{"formula": "CaEr2Ag2Au7", "sg": "I4/mmm, No. 139", "xc": "ML-DFT-r2SCAN", "Poisson ratio": 0.37}
{"formula": "Ca2Po3O8", "sg": "P63mc, No. 186", "case": "300 K", "xc": "ML-r2SCAN+U", "coherence contribution to lattice thermal conductivity in percent": 27}
{"formula": "Sr6La3Al2B3O18", "sg": "R-3, No. 148", "xc": "ML-DFT-r2SCAN", "electron effective mass in the ab plane [m0]": 5}
{"formula": "Na2TlV2BP4S15", "sg": "Fdd2, No. 43", "xc": "ML-DFT-r2SCAN", "vibrational free energy F_vib at T = 200 K [meV per atom]": 29}
{"formula": "Mg3Ti2O7", "sg": "Fmm2", "xc": "ML-DFT-r2SCAN", "ω_LO,max at Γ [cm-1]": 809}
{"formula": "Ca(PF6)F", "sg": "P-1, No. 2", "xc": "ML-DFT-HSE06", "reflectivity below the band gap": 0.028}
{"formula": "BaAl12O19", "sg": "P63mc, No. 186", "xc": "ML-DFT-r2SCAN", "hole polaron coupling constant (Froehlich alpha)": 5}
{"formula": "Ta8Cu7P16Ir", "sg": "Pm, No. 6", "xc": "ML-DFT-r2SCAN", "bulk modulus −V(∂P/∂V) [GPa]": 163}
{"formula": "Ag8Mg4MnSc3F28", "sg": "Pm, No. 6", "xc": "ML-DFT-r2SCAN", "energy gain of the FM state over the most stable alternative spin configuration [meV per magnetic atom]": -1}
{"formula": "Be2GeS4", "sg": "Pnma", "xc": "ML-r2SCAN + spin-orbit coupling", "spin-splitting coefficient α_CB [eV Å]": 0.000}
{"formula": "Sr5Y2Sb6(010)", "sg": "Pbam, No. 55", "xc": "ML-r2SCAN+rVV10", "estimated surface electronic gap [eV]": 0.1}
{"formula": "P4/mcc TaTe4(100) on P63/mmc Lu(0001)", "xc": "ML-r2SCAN+rVV10", "work function of TaTe4 minus that of Lu [eV]": 1.3}